Machine-learning estimates for known or invented materials.

[ML-DFT-r2SCAN] SrRhPdSb2 in No. 129: formation energy = -0.8 eV per atom
[ML-DFT-r2SCAN] HgMgBa3Te5 in No. 20: formation energy = -1.5 eV per atom
[ML-DFT-r2SCAN] AgCoO3 in No. 44: formation energy = -0.6 eV per atom
[ML-r2SCAN+rVV10] C8H7NO3 in Pc: formation energy = -0.3 eV per atom
[ML-r2SCANh] CoGaTe in P21/c: formation energy = -0.1 eV per atom
[ML-DFT-r2SCAN] Ca2Co2Rh2IrB4 in Fmmm: formation energy = -0.5 eV per atom
[ML-r2SCAN+rVV10] K4(HNO3)3(NO3)4 in P1: formation energy = -0.8 eV per atom
[ML-DFT-r2SCAN] RhBe2Si in No. 119: formation energy = -0.4 eV per atom
[ML-DFT-r2SCAN] ZrW2O6 in No. 14: formation energy = -2.6 eV per atom
[ML-DFT-r2SCAN] Ca4Mg15AlZn2Ga2 in R-3m: formation energy = -0.1 eV per atom
[ML-r2SCAN+rVV10] Sr3Fe4Ga7 in C2/m: formation energy = -0.2 eV per atom
[ML-DFT-r2SCAN] Nb8O2Ge in C2/m: formation energy = -0.8 eV per atom
[ML-DFT-r2SCAN] Sc3Ti2N5 in No. 166: formation energy = -2.1 eV per atom
[ML-DFT-r2SCAN] Sc2TaC2N in No. 164: formation energy = -1.3 eV per atom
[ML-DFT-r2SCAN] Sc2Mg3Hg3 in No. 160: formation energy = -0.3 eV per atom
[ML-DFT-r2SCAN] Hf8Sn4CN2O in No. 147: formation energy = -1.1 eV per atom
[ML-DFT-r2SCAN] Ba2BiCu3O7 in No. 99: formation energy = -1.5 eV per atom
[ML-r2SCAN+rVV10] RuSF2 in No. 12: formation energy = -1.4 eV per atom
[ML-r2SCAN+rVV10] Bi2FeAsTe4 in No. 82: formation energy = 0.0 eV per atom
[ML-DFT-r2SCAN] NaRh2S3 in No. 166: formation energy = -0.8 eV per atom
[ML-r2SCAN+rVV10] DyHo2Mn3P3S3 in Pmm2: formation energy = -1.6 eV per atom
[ML-DFT-r2SCAN] YSb15O24 in No. 6: formation energy = -1.5 eV per atom
[ML-r2SCAN+rVV10] CsTeSe3 in No. 14: formation energy = -0.6 eV per atom
[ML-DFT-r2SCAN] Y4SiO8 in C2/m: formation energy = -3.7 eV per atom
[ML-DFT-r2SCAN] CdSnO3 (cadmium metastannate) in No. 15: formation energy = -1.6 eV per atom
[ML-DFT-r2SCAN] MnOs3Al2 in No. 164: formation energy = -0.4 eV per atom
[ML-DFT-r2SCAN] Sr8Al2Ga in No. 71: formation energy = -0.1 eV per atom
[ML-DFT-r2SCAN] Sc3Al2Ge4 in No. 12: formation energy = -0.6 eV per atom
[ML-DFT-r2SCAN] Ta8ReAg3 in No. 47: formation energy = 0.1 eV per atom
[ML-r2SCAN+U] NaLuMnWO6 in No. 4: formation energy = -2.7 eV per atom
[ML-HSE06+D3] MgAl2Cr4S10 in No. 146: formation energy = -1.1 eV per atom
[ML-DFT-r2SCAN] BaY2S4 in No. 63: formation energy = -2.5 eV per atom